| crystal | symmetry | functional | estimated electronic band gap [eV] |
|---|---|---|---|
| Sc₂CoAl | No. 123 | ML-r²SCAN | 0.00 |
| Mn2CoPd | F-43m | ML-r²SCAN | 0.00 |
| Ti₂CrFe₁₀Si₆ | No. 160 | ML-r²SCAN | 0.39 |
| La₂Rh₃As | No. 166 | ML-r²SCAN | 0.00 |
| Mg2GeS4 | Pmm2 | ML-r²SCAN+D4 | 1.93 |
| Hf₂ZnC | No. 166 | ML-r²SCAN | 0.00 |
| Ca₃ZrV₂O₉ | No. 217 | ML-r²SCAN+U | 0.62 |
| V₃GaC | No. 62 | ML-r²SCAN | 0.00 |
| Sc4In3Co4CuPd4 | P4/nmm | ML-r²SCAN+rVV10 | 0.00 |
| Tl2PdI4 | P4/mmm | ML-r²SCAN+rVV10 | 0.55 |
| MgZnS₂ | No. 62 | ML-r²SCAN+rVV10 | 3.22 |
| La₁₂Ru₅Ir | No. 12 | ML-r²SCAN+rVV10 | 0.00 |
| Lu₆C₂Se₃S | No. 12 | ML-r²SCAN | 0.00 |
| Ca₂RhIrZn | No. 44 | ML-r²SCAN | 0.00 |
| Li₃Ce₂MnS₆ | No. 12 | ML-r²SCAN | 0.00 |
| Mn₅Ga₂Si | No. 12 | ML-r²SCAN | 0.00 |
| CoBr₂·4H₂O | No. 14 | ML-r²SCAN+U+rVV10 | 3.47 |
| Hg₃CdS₄ | No. 144 | ML-r²SCAN+rVV10 | 0.42 |
| Sc4Al3Sn | Imm2 | ML-r²SCAN | 0.00 |
| Zn₂BeSi₂ | No. 127 | ML-r²SCAN | 0.00 |
| Ti₈NbCu₂Sn₂ | No. 6 | ML-r²SCAN | 0.00 |
| Co₂Ni₉In | No. 123 | ML-r²SCAN | 0.00 |
| C₄H₆CaN₆O₈P₂ | No. 14 | ML-r²SCAN+rVV10 | 4.83 |
| RbPuSnO₆ | No. 74 | ML-r²SCAN | 1.36 |